According to ML-r²SCAN, a Co3Mg(110) slab in Pmmm, no. 47 has a r²SCAN ΔE_ads(C) of 1.74 eV.
At the ML-r²SCAN level, the (20-1) surface of CuTeO3F2 in P21/m (from the bulk band edges) shows an ionisation energy of 8.01 eV.